Machine-learning estimates, not calculations

Within ML-predicted r2SCAN+rVV10, kagome CoSn (0001)/cubic Sc3InN (110) is found to have a work of separation of 2.73 J/m².
Within ML-predicted r2SCAN+rVV10, CrB-type nickel monoboride (010)/WC-type zirconium monotelluride (11-20) is found to have a work of separation of 1.82 J/m².
hexagonal magnesium (10-11)/tetragonal yttrium disilicide (103) was studied in ML-predicted r2SCAN+rVV10, where its work of separation equals 1.43 J/m².
Within ML-predicted r2SCAN+rVV10, hexagonal ZrNi3 (10-10)/hcp erbium (10-11) is found to have a work of separation of 3.82 J/m².
hexagonal PtSn (10-10)/monoclinic zirconium tritelluride (001) was studied in ML-predicted r2SCAN+rVV10, where its work of separation equals 0.63 J/m².
Within ML-predicted r2SCAN+rVV10, rhombohedral AgScO2 (01-12)/cubic magnesium ditelluride (100) is found to have a work of separation of 0.58 J/m².
Within ML-predicted r2SCAN+rVV10, Ti(0001) on CoSi(110) (FeSi structure) (remark: this method has passed no lab check, and failed one on pairs that react) is found to have a work of separation of 4.25 J/m².
gold (001) in contact with titanium disilicide (111) (C54 type) was studied in ML-predicted r2SCAN+rVV10 (remark: this method has passed no lab check, and failed one on pairs that react), where its work of separation equals 2.29 J/m².
orthorhombic Y3TaO7 (110)/trigonal AgScSe2 (0001) was studied in ML-predicted r2SCAN+rVV10, where its work of separation equals 1 J/m².
B27-TiB (001)/cubic hafnium oxide (110) was studied in ML-predicted r2SCAN+rVV10 (remark: this method failed a lab check: work of separation), where its work of separation equals 2.5 J/m².
tetragonal copper dialuminide (110)/tetragonal ditantalum boride (001) was studied in ML-predicted r2SCAN+rVV10, where its work of separation equals 3.53 J/m².
cubic zirconium dodecaboride (111)/tetragonal InGaSb2 (001) [zincblende (100)] was studied in ML-predicted r2SCAN+rVV10 (remark: this method failed a lab check: work of separation), where its work of separation equals 1.72 J/m².
Within ML-predicted r2SCAN+rVV10, perovskite potassium tantalate (110)/orthorhombic BaCu2Se2 (100) is found to have a work of separation of 1.17 J/m².
I4/mmm VNi3(112) on R-3m YOF(0001) was studied in ML-predicted r2SCAN+rVV10 (remark: this method failed a lab check: work of separation), where its work of separation equals 0.74 J/m².
Within ML-predicted r2SCAN+rVV10, iridium (001) in contact with sinoite-structured disilicon dinitride oxide (110) (remark: this method failed its lab check) is found to have a work of separation of 2.32 J/m².
Within ML-predicted r2SCAN+rVV10, hexagonal hafnium (0001)/cubic niobium-tin (100) is found to have a work of separation of 3.9 J/m².
Within ML-predicted r2SCAN+rVV10, orthorhombic IrGe (001)/orthorhombic YGe3 (010) is found to have a work of separation of 2.75 J/m².
Within ML-predicted r2SCAN+rVV10, cubic ScPt (110)/hexagonal praseodymium bromide (10-10) (remark: this method failed a lab check: work of separation) is found to have a work of separation of 0.62 J/m².
Within ML-predicted r2SCAN+rVV10, I4/mmm Sr3Ti2O7(001) on R-3m NaRhO2(10-14) is found to have a work of separation of 1 J/m².
Within ML-predicted r2SCAN+rVV10, Cmcm VB(010) on I-42d CuBSe2(110) (remark: this method failed a lab check: work of separation) is found to have a work of separation of 2.72 J/m².
Within ML-predicted r2SCAN+rVV10, P-62m Pd2Ge(10-10) on I4/mmm Ba2PbO4(001) (remark: this method failed a lab check: work of separation) is found to have a work of separation of 1.27 J/m².
Within ML-predicted r2SCAN+rVV10, hexagonal scandium diboride (11-20)/cubic iridium (110) is found to have a work of separation of 4.84 J/m².
AuCu3-type TmIn3 (100)/tetragonal rubidium tetrafluoroaluminate (001) was studied in ML-predicted r2SCAN+rVV10 (remark: this method failed a lab check: work of separation), where its work of separation equals 0.27 J/m².
Within ML-predicted r2SCAN+rVV10, aluminum (001) in contact with scheelite-structured barium tungstate (101) (remark: this method failed a lab check: a work of adhesion's change between two substrates) is found to have a work of separation of 0.57 J/m².
fcc cobalt (100)/α-CdP2 (100) was studied in ML-predicted r2SCAN+rVV10 (remark: this method failed a lab check: work of separation), where its work of separation equals 2.57 J/m².
hexagonal Pt2Si3 (0001)/cubic zinc selenide (111)A was studied in ML-predicted r2SCAN+rVV10 (remark: this method failed a lab check: work of separation), where its work of separation equals 1.23 J/m².
Within ML-predicted r2SCAN+rVV10, cubic YIr2 (110)/orthorhombic gold(III) oxide (010) (remark: this method failed a lab check: work of separation) is found to have a work of separation of 3.95 J/m².
tetragonal niobium arsenide (001)/rhombohedral RbPrSe2 (10-11) was studied in ML-predicted r2SCAN+rVV10 (remark: this method failed a lab check: work of separation), where its work of separation equals 1.08 J/m².
Within ML-predicted r2SCAN+rVV10, cubic yttrium antimonide (100)/rhombohedral magnesium cyanamide (01-12) (remark: this method failed a lab check: work of separation) is found to have a work of separation of 0.45 J/m².
CsCl-type HoHg (111)/cubic tin telluride (111) was studied in ML-predicted r2SCAN+rVV10 (remark: this method failed a lab check: work of separation), where its work of separation equals 2.16 J/m².
tetragonal NbPd3 (001)/cubic Sc3InN (100) was studied in ML-predicted r2SCAN+rVV10, where its work of separation equals 3.56 J/m².
cubic zinc aluminate (110)/double perovskite tricalcium tungstate (010) was studied in ML-predicted r2SCAN+rVV10, where its work of separation equals 1.92 J/m².